formula & space group & functional & electron mass parallel to the c-axis [m_e] \\
\hline
Li4Sc3BiSe4S4 & I-4, #82 & ML-r2SCAN & 1.90 \\
Rb3MgBr5 & I4/mcm, #140 & ML-r²SCAN+rVV10 & 0.37 \\
AgLi6SbO6 & R-3m & ML-r2SCAN & 0.51 \\
Rb2Li2PaS4 & C2/m, #12 & ML-r²SCAN+rVV10 & 6.4 \\
Ba3H5I & Cmcm & ML-r2SCAN & 0.63 \\
Sc4Ag4TeSe7 & I-4m2, #119 & ML-r2SCAN & 1.21 \\
CsAuBr2 & R-3m, #166 & ML-r²SCAN+rVV10 & 0.38 \\
Ca4SbPO & I4mm, #107 & ML-r2SCAN & 0.98 \\
Er3MgAlS7 & P63, #173 & ML-r2SCAN & 0.95 \\
LaAgPF & P4/nmm, #129 & ML-r2SCAN & 1.02 \\
CsSe2 & I-42d, #122 & ML-r²SCAN+rVV10 & 2.02 \\
MgPdSe2 & P42/mmc, #131 & ML-r2SCAN & 0.42 \\
Sr3Ca9Hg3Bi6P4 & P21, #4 & ML-r²SCAN+rVV10 & 0.69 \\
Mg2WBeSb2 & I-42d, #122 & ML-r2SCAN & 0.63 \\
Ca4Ta2O9 & P63/m, #176 & ML-r2SCAN & 1.47 \\
Sr2AgUO5 & Cmc21 & ML-r²SCAN+rVV10 & 1.76 \\
BaGdInTe3 & Cmcm, #63 & ML-r²SCAN+rVV10 & 1.35 \\
Rb4Sc4SeS7 & R-3, #148 & ML-r²SCAN+rVV10 & 1.16 \\
Sr2MgMnF8 & Fddd & ML-r2SCAN & 0.56 \\
BaPr2Lu2O7 & Cmc21, #36 & ML-r²SCAN+rVV10 & 1.29 \\
Ba2InMoO6 & I4/mmm & ML-r²SCAN+U & 2.71 \\
InSbTeSe2 & I4/mmm, #139 & ML-r²SCAN+rVV10 & 0.39 \\
CaMg3Zr4O12 & C2, #5 & ML-r2SCAN & 2.19 \\
Nd2SeO6 & Pnnm, #58 & ML-r2SCAN & 0.79 \\